Surrogate-model predictions

bcc Cs(100)/L10 NbIr(110) interface | ML-estimated r2SCAN+rVV10 | work of separation: 1.1 J/m²
P63/m AcCl3(10-10) on P4/nmm BaHCl(001) | ML-estimated r2SCAN+rVV10 | work of separation: 0.3 J/m²
cubic Co2MnSi(110)/monoclinic NbAs2(001) interface | ML-estimated r2SCAN+rVV10 | work of separation: 3.1 J/m²
cubic Co2MnSi(110)/tetragonal LaCuOS(102) interface | ML-estimated r2SCAN+rVV10 (remark: this method failed a lab check: work of separation) | work of separation: 1.5 J/m²
tetragonal CoPt(001)/chalcopyrite CuAlTe2(103) interface | ML-estimated r2SCAN+rVV10 (remark: this method failed a lab check: work of separation) | work of separation: 2.5 J/m²
hexagonal Zr5Ge3(0001)/cubic AlAs(111)A interface | ML-estimated r2SCAN+rVV10 (remark: this method failed a lab check: work of separation) | work of separation: 2.6 J/m²
C15 ScNi2(100)/rhombohedral SrZrN2(10-14) interface | ML-estimated r2SCAN+rVV10 (remark: this method failed a lab check: work of separation) | work of separation: 2.5 J/m²
Imm2 Cu2SnTe3(101) on I4/mcm RbN3(100) | ML-estimated r2SCAN+rVV10 (remark: this method failed a lab check: work of separation) | work of separation: 0.3 J/m²
hexagonal Tc(10-11)/cubic Rb2Se(111) interface | ML-estimated r2SCAN+rVV10 (remark: this method failed a lab check: work of separation) | work of separation: 0.9 J/m²
Pnma LaRhO3(110) on Fddd RuAl2(101) | ML-estimated r2SCAN+rVV10 | work of separation: 2.7 J/m²
delafossite PtCoO2(01-12)/tetragonal NbAs(103) interface | ML-estimated r2SCAN+rVV10 | work of separation: 1.7 J/m²